Learned estimates of DFT results for materials that may not exist (not first-principles results):

Calculations on In migration by the vacancy mechanism in K2In2Se3 (C2/m) (charge: 1, path: the easiest) with ML-r2SCAN+rVV10 on a learned potential's paths yield a migration barrier of 1.00 eV.